## orthorhombic LaVIr2Os2Au3 (Ima2, orthorhombic), (010) slab
ML-r2SCAN+rVV10 results
surface energy per unit area: 1.4 J m-2

## P41212 MgAs4(101) on I41/amd In2S3(001)
ML-r2SCAN+rVV10 with HSE06 band edges results
ΔEv (film relative to the substrate): 1.3 eV

## orthorhombic CsV7Si4P2O24 (Pnma, orthorhombic), (011) slab, from the bulk band edges
ML-HSE06 results
E_vac − E_VBM: 6.2 eV

## amorphous SiO2–HfO2 dielectric stack incorporating a layer of Ho–Tl–O with cation fractions of 50% Ho and 50% Tl
ML-r2SCAN results
remark: a learned potential made the glass; this method failed a lab check; the HfO2 is largely crystalline
threshold-voltage change (ΔVTH): -0.78 V

## cubic hafnium nickel germanide HfNiGe (F-43m, cubic), nickel self-interstitial (Ni_i)
ML-HSE06 results
remark: further charges may be stable
trap level Et − Ev (+1/0): 0.4 eV

## Si0.15625Ge0.84375/Si0.75Ge0.25 on Ge(001)
ML-HSE06+SOC results
remark: this method failed a lab check
ΔEc (second layer relative to the first layer): -0.6 eV

## Sr3P4(110) (Fdd2)/BaSiO3(001) (P2_12_12_1) heterojunction
ML-r2SCAN+rVV10 with HSE06 band edges results
ΔEv (film relative to the substrate): 3.5 eV

## Si0.25Ge0.75/Si0.75Ge0.25 on Ge(001)
ML-HSE06+SOC results
remark: this method failed a lab check
ΔEv (first layer relative to the second layer): 0.2 eV

## Fm-3m YH2(111) on P-6m2 InSe(0001)
ML-r2SCAN+rVV10 with HSE06 band edges results
remark: this method failed a lab check
Schottky barrier to the conduction band: 0.2 eV

## Be3V6Cu15O28 (C2/m)
ML-r2SCAN+U results
estimated band gap: 0.1 eV

## a-Ge2Sm2O7 on a SiGe substrate
ML-r2SCAN with hybrid band edges results
remark: a learned potential made the glass; this method failed a lab check; 4f levels left out
ΔEc (insulator relative to the semiconductor): 1.5 eV

## monoclinic strontium yttrium selenide Sr2Y2Se5 (C2/m, monoclinic)
ML-r2SCAN results
hole eff. mass: 0.8 m_e

## monoclinic GeTePtSe2 (C2/m, monoclinic)
ML-r2SCAN+rVV10 results
estimated band gap: 0.4 eV

## tetragonal lead zinc indium oxide PbZnIn2O6 (I-4, tetragonal), migration of the zinc interstitial, ion charge: 2, path: the easiest
ML-HSE06 on a learned potential's paths results
migration energy: 0.9 eV

## ScMo (P4/nmm), (001) surface
ML-RPBE results
energy of hydrogen adsorption with the revised Perdew–Burke–Ernzerhof (RPBE) functional: -0.6 eV

## amorphous ZnSiHfOx (Zn:Si:Hf = 57:33:10)
ML-r2SCAN results
remark: a learned potential made the glass
low-frequency dielectric constant: 10

## orthorhombic intermetallic Ti4FeRu3 (Pmmm, orthorhombic), one ruthenium and one titanium atom with their lattice sites swapped, charge: 0
ML-r2SCAN results
site-exchange energy for two neighboring atoms: 2.3 eV

## Hf2S(0001) (P6_3/mmc) on a CdSnP2(110) (I-42d) substrate
ML-r2SCAN+rVV10 with HSE06 band edges results
remark: this method failed a lab check
Schottky barrier to the conduction band: 0.2 eV

## monoclinic strontium zinc uranium oxide SrZnUO5 (C2/c, monoclinic)
ML-r2SCAN results
bulk elastic modulus: 89 GPa

## trigonal ordered Mg0.5Cd0.5Te (P3m1, trigonal), antisite cadmium on the tellurium sublattice (CdTe), growth conditions giving the lowest defect formation energy
ML-r2SCAN+rVV10 with HSE06 band edges results
remark: further charges may be stable
formation energy with the Fermi level at midgap: 2.3 eV

## KMgF3(100) (Pm-3m)/Cu2ZnSnS4(001) (I-4) heterojunction
ML-r2SCAN+rVV10 with HSE06 band edges results
ΔEv (film relative to the substrate): -4.4 eV

## PtCoO2(01-12) (R-3m) covered by CoSn(10-10) (P6/mmm), fit 2
ML-r2SCAN+rVV10 results
remark: this method failed a lab check
work of interfacial separation: 2.2 J m-2

## Ti2SiAg6S6O3 (Pna21)
ML-r2SCAN+rVV10 results
average electron effective mass: 1.7 m_e

## tetragonal lanthanum palladium phosphide LaPd2P2 (I4/mmm, tetragonal), (100) slab
ML-RPBE results
energy of hydrogen adsorption with the revised Perdew–Burke–Ernzerhof (RPBE) functional: -0.2 eV

## ZrMg3 (P63/mmc), Mg migration by the interstitial mechanism, path: the easiest
ML-r2SCAN on a learned potential's paths results
migration energy: 0.1 eV

## orthorhombic sodium sulfocyanate (Pnnm, orthorhombic), (310) slab
ML-r2SCAN results
surface energy per unit area: 0.1 J m-2

## orthorhombic LaHoLuAlCu2Rh2 (Cmcm, orthorhombic), (110) slab
ML-r2SCAN results
surface energy per unit area: 1.3 J m-2

## MoP/AlP(110)
ML-r2SCAN results
interfacial energy per unit area (γ_int): 1.6 J m-2

## hexagonal lithium beryllium antimonide LiBeSb (P6_3mc, hexagonal)
ML-r2SCAN+rVV10 results
shear modulus: 52 GPa

## orthorhombic magnesium heptaboride (Cmmm, orthorhombic), aluminum at the boron position (AlB), growth conditions giving the lowest defect formation energy
ML-r2SCAN with HSE06 band edges results
remark: further charges may be stable
formation energy with the Fermi level at midgap: 3.3 eV

## bismuth in silver at 650 K
ML-r2SCAN results
intergranular segregation free energy: -0.3 eV

## amorphous TaSiAlOx (Ta:Si:Al = 50:33:17)
ML-r2SCAN results
remark: a learned potential made the glass
low-frequency dielectric constant: 9